According to ML-r2SCAN+rVV10, a film of Cr(110) on orthorhombic perovskite-type CaSnO3(001) (remark: this method failed a lab check) has a work of separation of 3.35 J m⁻². At the ML-r2SCAN+rVV10 level, a film of Mg(0001) on antifluorite-type Na2O(110) (remark: this method failed a lab check) shows a work of separation of 1.06 J m⁻². According to ML-r2SCAN+rVV10, a film of Pt(111) on orthorhombic perovskite-type YAlO3(010) (remark: this method failed a lab check) has a work of separation of 1.87 J m⁻². According to ML-r2SCAN+rVV10, a film of TiN(001) on wolframite-type MgWO4(−111) (remark: this method failed a lab check) has a work of separation of 1.10 J m⁻². At the ML-r2SCAN+rVV10 level, a film of Ga(010) on delafossite-type PtCoO2(01−12) (remark: this method failed a lab check) shows a work of separation of 2.12 J m⁻². According to ML-r2SCAN+rVV10, W(110) on ReO3(110) (rhenium trioxide structure) (remark: this method failed a lab check) has a work of separation of 2.78 J m⁻². At the ML-r2SCAN+rVV10 level, a film of Pt(111) on Co2Si-type Ni2Si(210) (remark: this method failed a lab check) shows a work of separation of 4.15 J m⁻². According to ML-r2SCAN+rVV10, a film of Cd(0001) on Y-terminated aluminium diboride-type YB2(11−21) (remark: this method failed a lab check) has a work of separation of 1.64 J m⁻². According to ML-r2SCAN+rVV10, TiN(001) on Na2O(110) (antifluorite structure) (remark: this method failed a lab check) has a work of separation of 1.18 J m⁻². According to ML-r2SCAN+rVV10, a film of CoAl(110) on rhombohedral oxyfluoride-type YOF(0001) (remark: this method failed a lab check) has a work of separation of 0.40 J m⁻². At the ML-r2SCAN+rVV10 level, a film of CuZn(110) on β-NaFeO2-type MgSiN2(100) (remark: this method failed a lab check) shows a work of separation of 1.77 J m⁻². At the ML-r2SCAN+rVV10 level, a film of RuAl(110) on orthorhombic perovskite-type CaTiO3(100) (remark: this method failed a lab check) shows a work of separation of 1.36 J m⁻². At the ML-r2SCAN+rVV10 level, Al(111) on MoB2(10−14) (rhombohedral MoB2 structure) (remark: this method failed a lab check) shows a work of separation of 2.76 J m⁻². According to ML-r2SCAN+rVV10, a film of Al3Sc(111) on FeSi-type CoSi(110) (remark: this method failed a lab check) has a work of separation of 2.62 J m⁻². According to ML-r2SCAN+rVV10, a film of K(110) on ilmenite-type MgTiO3(0001) (remark: this method failed a lab check) has a work of separation of 0.90 J m⁻². According to ML-r2SCAN+rVV10, a film of Co(0001) on Sn-terminated 211 MAX-type Zr2SnC(0001) (remark: this method failed a lab check) has a work of separation of 3.08 J m⁻². At the ML-r2SCAN+rVV10 level, Sr(001) on Ni2Si(101) (Co2Si structure) (remark: this method failed a lab check) shows a work of separation of 2.11 J m⁻². At the ML-r2SCAN+rVV10 level, a film of Mg(0001) on scheelite-type CaMoO4(001) (remark: this method failed a lab check) shows a work of separation of 0.88 J m⁻². At the ML-r2SCAN+rVV10 level, a film of Bi(0001) on ζ-Fe2N-type V2C(110) (remark: this method failed a lab check) shows a work of separation of 2.11 J m⁻². According to ML-r2SCAN+rVV10, Ru(0001) on AlF3(10−10) (rhombohedral trifluoride structure) (remark: this method failed a lab check) has a work of separation of 0.34 J m⁻². According to ML-r2SCAN+rVV10, Na(110) on MgO(001) (rock salt structure) (remark: this method failed a lab check) has a work of separation of 0.29 J m⁻². According to ML-r2SCAN+rVV10, Ni(111) on ZrN(110) (rock salt structure) (remark: this method failed a lab check) has a work of separation of 3.59 J m⁻². At the ML-r2SCAN+rVV10 level, a film of W(110) on C-terminated ζ-Fe2N-type W2C(110) (remark: this method failed a lab check) shows a work of separation of 4.55 J m⁻². At the ML-r2SCAN+rVV10 level, a film of Rh(111) on fluorite-type CeO2(111) (remark: this method failed a lab check) shows a work of separation of 1.79 J m⁻². According to ML-r2SCAN+rVV10, a film of Pt(111) on FeSi-type CoSi(001) (remark: this method failed a lab check) has a work of separation of 4.11 J m⁻². At the ML-r2SCAN+rVV10 level, CuZn(110) on GeO2(101) (rutile structure) (remark: this method failed a lab check) shows a work of separation of 1.39 J m⁻². According to ML-r2SCAN+rVV10, Ir(001) on MgF2(101) (rutile structure) (remark: this method failed a lab check) has a work of separation of 0.68 J m⁻². According to ML-r2SCAN+rVV10, a film of In(101) on shcherbinaite-type V2O5(001) (remark: this method failed a lab check) has a work of separation of 0.87 J m⁻². According to ML-r2SCAN+rVV10, a film of Bi(0001) on rock salt-type VC(110) (remark: this method failed a lab check) has a work of separation of 1.52 J m⁻². According to ML-r2SCAN+rVV10, a film of In(101) on TiAl-terminated antiperovskite-type Ti3AlN(111) (remark: this method failed a lab check) has a work of separation of 2.62 J m⁻². At the ML-r2SCAN+rVV10 level, a film of Ta(110) on orthorhombic perovskite-type CaTiO3(001) (remark: this method failed a lab check) shows a work of separation of 2.32 J m⁻². At the ML-r2SCAN+rVV10 level, a film of Ce(001) on GeO2(101) (rutile type) (remark: this method failed a lab check) shows a work of separation of 4.04 J m⁻².